ML-DFT (r2SCAN) predicts that Ba2AuInTe5 [Cmc21] (remark: without LO-TO splitting) has a highest phonon wavenumber at q = 0 (without LO–TO splitting) of 189 cm⁻¹. ML-HSE06 with spin–orbit coupling gives the Al$_{0.875}$Ga$_{0.125}$As$_{0.875}$P$_{0.125}$/In$_{0.1875}$Al$_{0.6875}$Ga$_{0.125}$As heterojunction (substrate: GaP$_{0.625}$Sb$_{0.375}$(110)) (remark: this method failed a lab check) a valence band offset ΔE$_v$ (positive if lower in In$_{0.1875}$Al$_{0.6875}$Ga$_{0.125}$As) of -0.19 eV. ML-DFT (r2SCAN) predicts that RbCuTe [P6$_3$/mmc] (temperature: 300 K) has a k$_L$ (no isotope scattering) of 2.64 W/mK. ML-r2SCAN+rVV10 gives In$_2$Ag$_2$Hg$_3$Se$_6$S [I$\bar{4}$2m] (temperature: 300 K) a k$_L$ (no isotope scattering) of 0.321 W/mK. ML-r2SCAN and r2SCAN+rVV10 predicts that CaSn2S3 [P21/m] has an ion-clamped dielectric constant of 9.7. ML-r2SCAN+rVV10 gives Li$_8$TePbCl$_8$ [P$\bar{3}$] a ΔE$_f$ of -1.84 eV atom⁻¹. ML-DFT (r2SCAN) gives Ba$_2$Pt$_5$Ge$_4$ (010) [Cmce] a surface energy of 0.76 J/m^2. ML-r2SCAN+rVV10 gives Ti-Nb-Zr-Ba-O glass (cation ratio Ti:Nb:Zr:Ba = 61:16:12:11) (remark: a learned potential made the glass) a ΔE$_{form}$ of -3.31 eV atom⁻¹. ML-r2SCAN+rVV10 gives P21/c Co2Al9(001) on P-3m1 SnSe2(0001) (remark: this method failed a lab check) a work of interfacial separation of 2.39 J/m^2. ML-r2SCAN with HSE06 band edges gives As at the Si position in Ba$_2$Si$_3$O$_8$ (dibarium trisilicate) [P2$_1$] (in the growth environment that most promotes this defect) (remark: further charges may be stable) a midgap formation energy of 1.30 eV. ML-DFT (r2SCAN) gives NaThAsO [P4/nmm] a conduction-band effective mass of 0.49 m₀. ML-DFT (r2SCAN) gives the (121) surface of Ce5Ga2Al9 [Immm] a surface energy of 1.14 J/m^2.